# Estimates from a network trained on simulations for possibly hypothetical materials

ML-DFT-r2SCAN predicts that MgZnAl6 in Amm2 has an interband ε2 (3 eV) of 7.52.
ML-DFT-r2SCAN predicts that Ru2AuAl3 in P4/mmm has an interband ε2 (3 eV) of 11.0.
ML-DFT-r2SCAN predicts that YIrBC in P4/nmm has an interband ε2 (3 eV) of 10.4.
ML-DFT-r2SCAN gives Sc2Ni5B4 in C2/m an interband ε2 (3 eV) of 11.8.